crystal; symmetry; method; predicted surface gap [eV]
ordered Mg0.4Cd0.2Zn0.4Te (010) surface; Imm2; ML-r2SCAN+rVV10; 1.94